Properties predicted by machine learning for possibly hypothetical materials (not simulated directly).

ML-r²SCAN+rVV10 run on P4/mmm Sr2Nb5O9(001)/C2/m Ni3Sn4(20-1) junction finished: shortest distance across = 2.05 Å